The numbers that follow are not calculations or measurements: all are machine-learned estimates of what the specified method would give. Some random noise has been added.

The value we adopt for the ML-predicted r2SCAN+rVV10 relaxed separation work of W5Si3-type Mo$_{5}$Si$_{3}$ (101) coated with Ag (111), with 2.9e14 S atoms per square centimetre at the boundary (remark: this method has passed no lab check, and failed one on pairs that react) is 1.3 J/m^2.
Note on Al (001) in contact with Ga$_{2}$O$_{3}$ (010) (β-gallia type) across an interface containing O at 8.0 atoms per nm² (remark: not checked against measurements): work of separation (relaxed, with the impurity staying on whichever surface gives the lower energy) with ML-predicted r2SCAN is 2.12 J/m^2.
Within ML-predicted HSE06, the association energy (positive = bound) for neutral pair from neutral constituents for S on O's site next to interstitial Fe in α-quartz SiO2 (P3221) comes to 0.3 eV.
The value we adopt for the ML-predicted HSE06 E_bind (neutral pair from neutral constituents, positive means attraction) of the Fe–B complex (Fe_Hf–B_i) in monoclinic HfO2 is 6.4 eV.
In ML-predicted HSE06, the association energy for neutral pair from neutral constituents (energy cost of separating the pair) associated with the Ni-H pair (Ni<sub>Si</sub>–H<sub>Si</sub>) in Si is 1.6 eV.
The table lists the ML-predicted r2SCAN+rVV10 relaxed separation energy per unit area for CrB-type VB (101) coated with Al (111), with 4.4e14 atoms/cm² of F at the boundary (remark: this method has passed no lab check, and failed one on pairs that react) as about 2.9 J/m^2.
The binding energy (energy cost of separating the pair) for neutral defects for the (H_Ge + Zn_Ge) complex in zinc-blende Si0.5Ge0.5 (modeled as an ordered alloy), according to ML-predicted HSE06, is 1.17 eV.
Method: ML-predicted HSE06; property: total binding energy (neutral cluster relative to all its separate neutral parts, positive if bound); structure: a vacancy whose nearest neighbours include one N and two Ga in Si; value: 4.99 eV.
